Output of a DFT surrogate for possibly hypothetical materials.

Calculations on W$_3$V(111) (#225) with ML-RPBE yield a RPBE-calculated adsorption energy E$_{ads}$ for CO of -2.04 eV. Calculations on the (015) surface of SrRhZn (Imma) with ML-RPBE yield a RPBE ΔE$_{ads}$(*H) of -0.60 eV.